Compound & Method & Remark & Result \\
\hline
Ca2N on AlGaN2(10-10) & ML-r²SCAN & - & γ_int 0.57 J/m^2 \\
β-Al0.25In0.25Ga1.5O3–β-Al1.25In0.5Ga0.25O3 heterointerface, strained to β-Al0.5In0.25Ga1.25O3 (010) & an ML model of a dielectric-dependent hybrid+SOC & this method failed a lab check & band offset CBM(β-Al1.25In0.5Ga0.25O3) − CBM(β-Al0.25In0.25Ga1.5O3) 0.41 eV \\